Estimated by a model fitted to DFT

4H-SiC (space group P63mc), single Zn atom replacing Si directly beside Al on the Si sublattice
functional: ML-HSE06
remark: shallow levels aren't counted
ε(0/-1) above the valence band maximum: 0.36 eV

monoclinic HfO2, nearest-neighbour pair of substitutional La on the Hf site and a single O interstitial
functional: ML-estimated HSE06
energy lowering upon pairing, La_Hf(-1) + O_i(0) → La_Hf–O_i(-1): 0.58 eV